Surrogate-model predictions

Formula, Theory, Remark, Interfacial work of separation [J/m²]
Ga(111) (Cmce)/NiAl(110) (Pm-3m) stack, ML-r2SCAN+rVV10, -, 2.29
ZrW2(110) (Fd-3m)/LiI(110) (Fm-3m) stack, ML-r2SCAN+rVV10, this method failed a lab check: work of separation, 1.03
Sb(0001) on MoN(0001) (δ-MoN structure), ML-r2SCAN+rVV10, "this method has passed no lab check, and failed one on pairs that react", 0.71
ZnO(11-20) (P6_3mc)/K2HgO2(001) (I4/mmm) stack, ML-r2SCAN+rVV10, -, 0.89
Ti2InN(0001) (P6_3/mmc)/YTaO4(001) (P2/c) stack, ML-r2SCAN+rVV10, this method failed a lab check: work of separation, 2.59
W(110) (Im-3m)/Tb(10-10) (P6_3/mmc) stack, ML-r2SCAN+rVV10, -, 3.35
PdSi(011) (Pnma)/Nb2O5(100) (C2/c) stack, ML-r2SCAN+rVV10, this method failed a lab check: work of separation, 1.11
YGe3(010) (Cmcm)/Ti2AlC(0001) (P6_3/mmc) stack, ML-r2SCAN+rVV10, -, 4.09
Pd2Si(10-10) (P-62m)/Nb5Se4(110) (I4/m) stack, ML-r2SCAN+rVV10, -, 1.66
TiO2(100) (P4_2/mnm)/SrSe(100) (Fm-3m) stack, ML-r2SCAN+rVV10, -, 0.7
TbHg(111) (Pm-3m)/MgPd(100) (Pm-3m) stack, ML-r2SCAN+rVV10, -, 2.75
Ru(0001) (P6_3/mmc)/ScSe(100) (Fm-3m) stack, ML-r2SCAN+rVV10, -, 2.34